# Approximate values from a learned model (not calculations)

Within ML-r²SCAN, ScWN2 (space group C2) is found to have a reflectance R(λ_dip) of 38 %.
Within ML-r²SCAN, Mg2LaPtSe6 (space group #225) is found to have a B/G ratio of 3.0.
Mg2Ba3ScN2 (space group #156) was studied in ML-r²SCAN, where its square root of the mean-square Fermi velocity equals 3.2 ×10⁵ m/s.
Within ML-r²SCAN, the (011) surface of V4W3Ru (space group #47) is found to have an isotropic surface stress f (tensile positive) of 3.0 N/m.
Ca3FeAl3 (space group #12) was studied in ML-r²SCAN, where its ε″ (interband, 1 eV) equals 30.
CsNaO2 (space group #194) was studied in ML-HSE, where its predicted smallest direct gap equals 3.3 eV.
Within ML-r²SCAN+rVV10 and r²SCAN, Al2GeSb3P (space group #5) is found to have a maximum thin-film energy harvesting figure of merit of 0.1 GPa.
Within ML-r²SCAN, Nd2ScO3N (space group #107) (absolute temperature 300 K) is found to have a median relaxation time τ of the heat carriers of 10 ps.
Li16Nb2ON8 (space group #148) was studied in ML-r²SCAN, where its average longitudinal optical (LO) phonon energy equals 79 meV.
Within ML-r²SCAN, Hf6VRh3 (space group #25) is found to have an average volume per atom of 19 Å³ per atom.
Within ML-r²SCAN, Ho2Sb5 (space group P41212) is found to have an ε″ (interband, 3 eV) of 18.
Pt3P (space group #62) was studied in ML-r²SCAN, where its T_lum (film thickness 10 nm) equals 23 %.
NaH3F4 (space group R-3c) was studied in ML-r²SCAN shifted to the HSE06 gap, where its η_max of an ideal 0.5 μm thick solar cell (direct transitions only) equals 0 %.
Within ML-r²SCAN, sodium phosphide (Na3P) (space group #86) is found to have an elastic constant C12 of 15 GPa.
Within ML-r²SCAN, Sc2HfPt3Ge4 (space group #115) is found to have a minimum plasma frequency of 1.5 eV.
Within ML-r²SCAN, ZrIrGa2 (space group #63) is found to have a largest principal plasma frequency of 5.0 eV.
Ni11Ge2SbP2 (space group #189) was studied in ML-r²SCAN, where its σ_abs/V for a small spherical nanoparticle in water at λ = 700–1350 nm equals 4.4 μm²/μm³.
Within ML-HSE, Be2O(CN2) (space group #115) is found to have a predicted smallest direct gap of 5.0 eV.
Pnma La2TiO5(001) on R-3m Cs2O(10-14), fit 2 was studied in ML-r²SCAN+rVV10, where its shortest interatomic distance across the interface equals 2.0 Å.
ZnGeOF2 (space group #12) was studied in ML-r²SCAN and r²SCAN+rVV10, where its index of refraction (n) equals 1.8.
TlNiPdF5 (space group #74) was studied in ML-r²SCAN+U, where its widest phononic band gap equals 23 cm^-1.
K2SnGeBr6 (space group P-1) was studied in ML-r²SCAN+rVV10 shifted to the HSE06 gap, where its photon energy at which the direct absorption coefficient reaches 10 μm⁻¹ equals 2.8 eV.
Fe2Co4Ir15Au (space group #6) was studied in ML-r²SCAN, where its Fermi-level DOS including spin-orbit effects equals 0.9 per eV per atom.
C6H8LiNO4 (space group #15) was studied in ML-r²SCAN+rVV10 shifted to the HSE06 gap, where its Abbe number equals 31.
Within ML-r²SCAN, NiWTa (space group #107) is found to have a reflectance (λ = 550 nm) of 56 %.
Sr2WO5 (space group #62) was studied in ML-r²SCAN shifted to the HSE06 gap, where its zero-frequency electronic refractive index equals 2.0.
ZrTiGa2 (space group #123) was studied in ML-r²SCAN, where its elastic constant C13 equals 84 GPa.
the cubic Cu(111)/tetragonal SnO2(100) contact was studied in ML-r²SCAN+rVV10 with HSE06 band edges (remark: this method failed a lab check), where its p-type SBH equals 3.1 eV.
A Si-on-Sb antisite in Si3Sb4 (space group #215) was studied in ML-HSE (remark: further charges may be stable), where its (0/+) defect level below the bottom of the conduction band equals 0.4 eV.
Within ML-r²SCAN, TiTaW3Hg (space group P4/nmm) is found to have a square root of the mean-square Fermi velocity of 4.5 ×10⁵ m/s.
Within ML-r²SCAN+rVV10, a RuAl(110) coating on Sr-terminated SrZrO3(101) (orthorhombic perovskite type) is found to have an interlayer distance at the interface of 2.4 Å.
Ho3GaO6 (space group Cmc21) was studied in ML-r²SCAN, where its maximum phonon frequency equals 693 cm^-1.